Surrogate-model predictions for materials that may not exist.

Calculations on NaPt3B [P6/mmm, No. 191] with ML-r²SCAN yield a predicted E_gap of 0.00 eV.

With ML-r²SCAN, we obtain for Ge3N4 [P-3m1, No. 164] a predicted E_gap of 2.20 eV.